crystal & symmetry & theory & shear modulus μ [GPa] \\
\hline
orthorhombic Li$_3$Ag$_{20}$Se$_5$S$_9$ & #44 & ML-r2SCAN+rVV10 & 12.1 \\
cubic MgZrCuPt & #216 & ML-DFT-r2SCAN & 43.9 \\
tetragonal InGe$_3$PdPt$_{14}$ & #139 & ML-DFT-r2SCAN & 63 \\
tetragonal CsTaN$_2$ & #122 & ML-DFT-r2SCAN & 33.5 \\
orthorhombic Ra$_2$In$_2$Cu & #71 & ML-DFT-PBEsol & 13.4 \\
CaTa2Ru3 & P4/mmm & ML-DFT-r2SCAN & 82 \\
tetragonal HfAc$_4$Bi$_4$ & #87 & ML-DFT-r2SCAN & 21.2 \\
monoclinic Y$_2$ZnSi & #11 & ML-DFT-r2SCAN & 52 \\
tetragonal MgIr$_2$Be$_2$ & #127 & ML-DFT-r2SCAN & 99 \\
monoclinic TiRhTe$_4$ & #10 & ML-r2SCAN+rVV10 & 17.1 \\
Li2CuCoO4 & C2/c & ML-r2SCAN+U & 89 \\
MnPt4Cu4 & I4/mmm & ML-DFT-r2SCAN & 69 \\
LaRhGe & Pnma & ML-DFT-PBEsol & 34.9 \\
rhombohedral Nb$_3$Ge$_2$Pd$_6$Se$_{11}$ & #166 & ML-r2SCAN+rVV10 & 25.4 \\
hexagonal W$_2$MoSe$_6$ & #193 & ML-r2SCAN+rVV10 & 35.2 \\
trigonal RbNiSbF$_6$ & #143 & ML-r2SCAN+U & 12.8 \\